Surrogate-model predictions for possibly hypothetical materials (not first-principles results):

| Compound | Symmetry | System | Method | Remark | Result |
|---|---|---|---|---|---|
| rock-salt lithium iodide (100) on top of half-Heusler LiAlGe (100) | - | - | ML-r²SCAN+rVV10 with HSE06 band edges | - | valence offset (film less substrate) -3.2 eV |
| tetragonal YCu2 | I4/mmm, tetragonal | neutral yttrium vacancy, Y-rich chemical potentials | ML-r²SCAN | - | formation energy 2.5 eV |
| cubic Cd8Se7S | F-43m, cubic | cadmium vacancy migration, ion charge: 2, path: the easiest | ML-HSE06 on a learned potential's paths | - | migration barrier 0.9 eV |
| glassy tantalum strontium oxynitride (Sr/(Ta+Sr) = 0.11, N/(N+O) = 0.13) | - | - | an ML model of a learned potential | - | density 6.1 g/cm³ |
| tetragonal RhBi2O4I | P4/mmm, tetragonal | substitutional selenium impurity at the iodine site | ML-HSE06 | further charges may be stable | transition level above valence band (0/-1) 0.7 eV |
| monoclinic gold(III) phosphate (AuPO4) | C2/c, monoclinic | neutral oxygen vacancy, O-rich chemical potentials | ML-r²SCAN | - | formation energy 2.8 eV |
| orthorhombic AlInN2 (100) [wurtzite (11-20)] on a cubic silicon (100) substrate | - | - | ML-r²SCAN+rVV10 | this method failed a lab check | work of separation 2.6 J/m² |
| KPt2Ge2 | C2/c | (10-1) surface | ML-r²SCAN | - | surface energy 0.6 J/m² |